{"formula": "orthorhombic PdCo₂Al₂Mg₅", "sg": "Cccm, no. 66", "xc": "ML-r2SCAN", "imaginary part of the interband dielectric function at 2 eV": 21.8}
{"formula": "tetragonal Tl₃ZnCu₄", "sg": "P4/mmm, no. 123", "xc": "ML-r2SCAN", "imaginary part of the interband dielectric function at 2 eV": 17.7}
{"formula": "rhombohedral Bi₁₁CaSr₆As₆", "sg": "R3m, no. 160", "xc": "ML-r²SCAN+rVV10", "imaginary part of the interband dielectric function at 2 eV": 15.5}
{"formula": "tetragonal V₅Si₂As", "sg": "I4/mcm, no. 140", "xc": "ML-r2SCAN", "imaginary part of the interband dielectric function at 2 eV": 18.9}
{"formula": "Mn3TaC", "sg": "P-3m1", "xc": "ML-r2SCAN", "imaginary part of the interband dielectric function at 2 eV": 25.9}
{"formula": "monoclinic ScIr₅S₆", "sg": "C2/m, no. 12", "xc": "ML-r2SCAN", "imaginary part of the interband dielectric function at 2 eV": 16.0}
{"formula": "cubic GaMnZnTa", "sg": "F4̄3m, no. 216", "xc": "ML-r2SCAN", "imaginary part of the interband dielectric function at 2 eV": 19.2}
{"formula": "monoclinic Sn₂Zn₂Mg", "sg": "C2/m, no. 12", "xc": "ML-r2SCAN", "imaginary part of the interband dielectric function at 2 eV": 35.3}
{"formula": "orthorhombic Ga₉Ru₂Y₃", "sg": "Immm, no. 71", "xc": "ML-r2SCAN", "imaginary part of the interband dielectric function at 2 eV": 24.0}
{"formula": "Sc3As2S", "sg": "Immm", "xc": "ML-r²SCAN+rVV10", "imaginary part of the interband dielectric function at 2 eV": 6.8}
{"formula": "CoZn7", "sg": "Fm-3m", "xc": "ML-r2SCAN", "imaginary part of the interband dielectric function at 2 eV": 30.9}
{"formula": "orthorhombic Au₇Ca₃Si₄", "sg": "Imm2, no. 44", "xc": "ML-r2SCAN", "imaginary part of the interband dielectric function at 2 eV": 19.5}